Surrogate-model predictions for known or invented materials (not simulated directly)

amorphous In64S26Te10 | ML-r²SCAN+rVV10 (remark: a learned potential made the glass) | mean number of nearest neighbours: 4.2